Output of a DFT surrogate:

When non-crystalline Fe26Ni41P15Si18 is calculated with ML-DFT (r2SCAN) (remark: a learned potential made the glass), the ΔE_form is -0.29 eV per atom.
When non-crystalline Cr24Fe70Ti6 is calculated with ML-DFT (r2SCAN) (remark: a learned potential made the glass), the ΔE_form is 0.22 eV per atom.
When Sn0.79Lu0.21O1.895 glass is calculated with ML-r²SCAN+rVV10 (remark: a learned potential made the glass), the ΔE_form is -2.12 eV per atom.
We ran ML-r²SCAN+rVV10 on amorphous La83Ta17 oxide (remark: a learned potential made the glass) and found that its ΔE_form is -3.63 eV per atom.
We ran ML-r²SCAN+rVV10 on Si0.58Zn0.42O1.58 glass (remark: a learned potential made the glass) and found that its ΔE_form is -2.50 eV per atom.
When non-crystalline B20Ga77Sb3 (2.945 g/cm3) is calculated with ML-r²SCAN+rVV10 (remark: a learned potential made the glass), the ΔE_form is 0.29 eV per atom.
When non-crystalline B7Si11Ta82 is calculated with ML-DFT (r2SCAN) (remark: a learned potential made the glass), the ΔE_form is -0.06 eV per atom.
When Hf0.64Sr0.27Al0.09OxNy glass (N/(N+O) = 0.28) is calculated with ML-r²SCAN+rVV10 (remark: a learned potential made the glass), the ΔE_form is -2.99 eV per atom.
We ran ML-r²SCAN+rVV10 on Ag43Ga10Se47 glass (remark: a learned potential made the glass) and found that its ΔE_form is -0.21 eV per atom.
We ran ML-r²SCAN+rVV10 on In0.42Si0.34Sn0.14P0.1O1.84 glass (remark: a learned potential made the glass) and found that its ΔE_form is -2.26 eV per atom.
When Sc0.39Hf0.23Sn0.21Pb0.17O1.635 glass is calculated with ML-r²SCAN+rVV10 (remark: a learned potential made the glass), the ΔE_form is -3.02 eV per atom.
When Hf0.68Ba0.17Si0.15O1.83 glass is calculated with ML-r²SCAN+rVV10 (remark: a learned potential made the glass), the ΔE_form is -3.57 eV per atom.
When Zr0.42Zn0.33Sr0.16Ge0.09O1.51 glass is calculated with ML-r²SCAN+rVV10 (remark: a learned potential made the glass), the ΔE_form is -2.87 eV per atom.
When Ge13La19Se26Te42 glass is calculated with ML-r²SCAN+rVV10 (remark: a learned potential made the glass), the ΔE_form is -0.60 eV per atom.
We ran ML-r²SCAN+rVV10 on Ge0.51Si0.34Ti0.15O2 glass (remark: a learned potential made the glass) and found that its ΔE_form is -2.36 eV per atom.
When amorphous Zr95Zn5 oxide is calculated with ML-r²SCAN+rVV10 (remark: a learned potential made the glass), the ΔE_form is -3.59 eV per atom.
When Si–C glass (75 at.% Si and 25 at.% C, 2.315 g/cm3) is calculated with ML-r²SCAN+rVV10 (remark: a learned potential made the glass), the ΔE_form is 0.31 eV per atom.
We ran ML-r²SCAN+rVV10 on Si0.39Ca0.33La0.16B0.12OxNy glass (N/(N+O) = 0.42) (remark: a learned potential made the glass) and found that its ΔE_form is -2.42 eV per atom.
We ran ML-r²SCAN+rVV10 on Hf0.48Si0.29Nb0.23O2.115 glass (remark: a learned potential made the glass) and found that its ΔE_form is -3.27 eV per atom.
When amorphous Zr53Hf31La16 oxide is calculated with ML-r²SCAN+rVV10 (remark: a learned potential made the glass), the ΔE_form is -3.72 eV per atom.
We ran ML-DFT (r2SCAN) on non-crystalline Co8P10Zr82 (remark: a learned potential made the glass) and found that its ΔE_form is -0.26 eV per atom.
When Zr0.92Ti0.08O2 glass is calculated with ML-r²SCAN+rVV10 (remark: a learned potential made the glass), the ΔE_form is -3.64 eV per atom.
When Al0.69Bi0.16Zr0.15O1.575 glass is calculated with ML-r²SCAN+rVV10 (remark: a learned potential made the glass), the ΔE_form is -3.00 eV per atom.
When Sn0.57Al0.19In0.12Si0.12O1.845 glass is calculated with ML-r²SCAN+rVV10 (remark: a learned potential made the glass), the ΔE_form is -2.13 eV per atom.